Crystal & Space group & System & Functional & Formation energy [eV] \\
\hline
O4RuSb & I4_1md, tetragonal & neutral O vacancy, O-rich & ML-r²SCAN & 3.69 \\
ordered PtSe$_{0.5}$S$_{1.5}$ & P3m1 & neutral $\mathrm{V_{S}}$, S-rich chemical potentials & ML-r2SCAN+rVV10 & 2.12 \\
TiWIr & Imma & neutral Ti vacancy, Ti-rich & ML-GGA-PBEsol & 3.65 \\
Sc$_{2}$Ti$_{3}$N$_{6}$ & C2/m & neutral $\mathrm{V_{N}}$, N-rich chemical potentials & ML-r²SCAN & 1.87 \\
CdGaAsSe & R3m & neutral As vacancy, As-rich & ML-r2SCAN+rVV10 & 3.25 \\
Hf$_{2}$Mg$_{3}$AgGe$_{4}$ & P-4m2 & neutral $\mathrm{V_{Mg}}$, Mg-rich chemical potentials & ML-r²SCAN & 0.28 \\
Zn$_{2}$SnSiP$_{4}$ & I-4 & neutral $\mathrm{V_{Sn}}$, Sn-rich chemical potentials & ML-r²SCAN & 3.08 \\
BaCu$_{2}$(PO$_{4}$)$_{2}$ & R-3 & neutral $\mathrm{V_{P}}$, P-rich chemical potentials & ML-r2SCAN+U & 11.86 \\
K$_{2}$CaEuSb$_{2}$ & P-4m2 & neutral $\mathrm{V_{Sb}}$, Sb-rich chemical potentials & ML-r²SCAN & 3.73 \\
Y$_{2}$Ag$_{5}$Al$_{5}$ & Pmmm & neutral $\mathrm{V_{Ag}}$, Ag-rich chemical potentials & ML-r²SCAN & 1.03 \\
Y$_{3}$GaO$_{6}$ & Cmc2$_{1}$ & neutral $\mathrm{V_{O}}$, O-rich chemical potentials & ML-HSE & 4.98 \\
Na$_{3}$LiTi$_{2}$Se$_{6}$ & C2/m & neutral $\mathrm{V_{Li}}$, Li-rich chemical potentials & ML-r2SCAN+rVV10 & 2.84 \\
Cu$_{2}$CSe$_{3}$ & P1 & neutral $\mathrm{V_{C}}$, C-rich chemical potentials & ML-r²SCAN & 0.56 \\
NiCu$_{3}$Si$_{4}$ & Pm & neutral $\mathrm{V_{Cu}}$, Cu-rich chemical potentials & ML-r²SCAN & 0.86 \\
titanium monosulfide & P-6m2 & neutral $\mathrm{V_{S}}$, S-rich chemical potentials & ML-r²SCAN & 4.91 \\
TiNb$_{4}$S$_{8}$ & F-43m & neutral $\mathrm{V_{S}}$, S-rich chemical potentials & ML-r²SCAN & 3.57 \\
LaCo$_{2}$SrN & Cmcm & neutral $\mathrm{V_{La}}$, La-rich chemical potentials & ML-r²SCAN & 3.18 \\
Sc2TiTe & Cmcm & neutral Te vacancy, Te-rich & ML-r²SCAN & 4.26 \\
Ba3Li2O8 & R-3m & neutral O vacancy, O-rich & ML-r2SCAN+U & 0.29 \\
MgBe$_{2}$(PO$_{4}$)$_{2}$ & P-3 & neutral $\mathrm{V_{O}}$, O-rich chemical potentials & ML-r²SCAN & 4.95 \\
germanium telluride & Pnma & neutral $\mathrm{V_{Te}}$, Te-rich chemical potentials & ML-r2SCAN+rVV10 & 1.86 \\
BaNdAl$_{3}$O$_{7}$ & Cmm2 & neutral $\mathrm{V_{Nd}}$, Nd-rich chemical potentials & ML-r²SCAN & 14.65 \\
ordered AlSb$_{0.5}$P$_{0.5}$ & I-42d & neutral $\mathrm{V_{P}}$, P-rich chemical potentials & ML-r2SCAN+rVV10 & 4.29 \\
In$_{4}$Ga$_{3}$Ge$_{8}$Te$_{4}$Rh & R3m & neutral $\mathrm{V_{Te}}$, Te-rich chemical potentials & ML-r²SCAN & 2.25 \\